Machine-learning estimates, not calculations

diamond cubic Si (space group Fd-3m), platinum replacing a silicon atom beside oxygen substituting for silicon by estimated HSE06 → reaction energy gain for O_Si(0) + Pt_Si(0) → O_Si–Pt_Si(0) 1.95 eV
β-Ga2O3, complex of Li at an interstitial site and a single Cl atom replacing O at nearest-neighbour separation by surrogate HSE06 → energy gain upon Cl_O(+1) + Li_i(+1) → Cl_O–Li_i(+2) -0.35 eV
monoclinic ZrO2 (space group P21/c), Ba on the Zr site next to N on the O site by ML-predicted HSE06 (remark: shallow levels aren't counted) → 0/-1 ionization level above the VBM 2.24 eV
wurtzite GaN, nearest-neighbour pair of Sc occupying one Ga site and a single Cu interstitial by ML-HSE06 (remark: shallow levels aren't counted) → E_C − ε(+2/+1) 2.58 eV